Approximate values from a learned model for known or invented materials

formula; functional; remark; result
non-crystalline AsTe (atomic ratio As:Te = 49:51); ML-HSE06; a learned potential made the glass; predicted gap without tail states 1.35 eV
amorphous Sr52Si30Ta18 oxynitride with 35% N; ML-r2SCAN; a learned potential made the glass; predicted band gap including tail states 2.84 eV
non-crystalline Si30.7La5O55.3N9; ML-r2SCAN; a learned potential made the glass; predicted band gap including tail states 3.67 eV
amorphous As35Ga14Ge10Te20S21; ML-r2SCAN+D3; a learned potential made the glass; predicted gap without tail states 1.34 eV